A fitted model's guesses for known or invented materials (not first-principles results):

crystal	symmetry	case	theory	remark	result
Sc2Tl2Si3	Cmcm	Tl–Si antisite pair, charge: 0	ML-r2SCAN meta-GGA	-	energy to exchange two nearby atoms 1.0 eV
Cu2HgGeTe4	I-42m	-	ML-r2SCAN+rVV10	-	mean linear thermal expansion at 300 K 9 ppm/K
amorphous hafnium-selenium (4 at.% Hf and 96 at.% Se)	-	-	ML-r2SCAN+rVV10	a learned potential made the glass	density 4.3 g/cm³
a-Si25.9Ta9.1O46.2N18.9	-	-	ML-r2SCAN meta-GGA	a learned potential made the glass	formation energy -2.3 eV/atom